Predictions of a model fitted to DFT for materials that may not exist.

## K3TbGe3O8(OH)2 in Pnma
ML-r2SCAN shifted to the HSE06 gap results
refractive index at 589 nm (along c): 1.66

## Zr4Ir7Ga6 in Im-3m
ML-r²SCAN results
Poisson ratio: 0.289

## ordered Ta0.5Nb0.5SiNiIr in I4mm
ML-r²SCAN results
estimated band gap with spin-orbit coupling: 0.00 eV

## Au8Zn3In2 in Cmmm
ML-r²SCAN results
least unscreened plasma energy over polarisations: 6.50 eV

## TaInSi2GeO6 in P21
ML-r²SCAN results
elastic constant (C66): 33.2 GPa

## Ca3Zn2Ge3 in Cmcm
ML-r²SCAN results
hydrostatic bulk modulus: 56 GPa

## InxGa1−xAs (x = 0.9375)/InxGa1−xSb (x = 0.0625) heterojunction (substrate: InAs(110))
ML-HSE06 + SOC results
estimated first layer's gap: 0.264 eV

## HfCoSi in I4/mmm
ML-r²SCAN results
resistivity times mean free path: 18.4 ×10⁻¹⁶ Ω m²

## Tl3CoBr5 in Ibam
ML-r2SCAN+U+rVV10 results
magnetisation: 0.007 T

## fcc Al(111) on top of monoclinic Y2SiO5(20-1), fit 2
ML-r2SCAN+rVV10 results
interface dipole: 1.48 eV

## Ca3Ga2HfO8 in P-3m1
ML-r2SCAN shifted to the HSE06 gap results
refractive index at 589 nm (across c): 1.84

## Sr2WBr3 in P-1
ML-r2SCAN + SOC results
conduction spin splitting coefficient α: 0.0000 eV Å